Surrogate-model predictions

According to surrogate r²SCAN+rVV10, MoO$_{2}$(100) [P2$_{1}$/c] deposited on RbAgO(110) [I4/mmm] (remark: this method failed a lab check: work of separation) has a work of interfacial separation of 1.13 J/m^2.

At the surrogate r²SCAN+rVV10 level, VSi-ended A15-type V$_{3}$Si(001) with a Rh(111) overlayer (remark: this method has passed no lab check, and failed one on pairs that react) shows a work of separation (WoS) of 5.79 J/m^2.